Machine-learning estimates, not calculations

{"formula": "baddeleyite-type hafnium(IV) oxide", "case": "Be at an interstitial site complexed with a Lu substitutional on Hf (Be_i–Lu_Hf)", "xc": "estimated HSE06", "binding energy of the complex ((Lu_Hf-Be_i)[−1] from Lu_Hf[−1] + Be_i[0], positive means attraction) [eV]": 0.15}